Machine-learning estimates, not calculations

Formula & Case & Functional & Remark & E(+2/+1) − E_VBM [eV] \\
\hline
zinc-blende GaAs & single Re atom replacing Ga and W occupying one Ga site side by side & estimated HSE06 & shallow levels aren't counted & 0.44 \\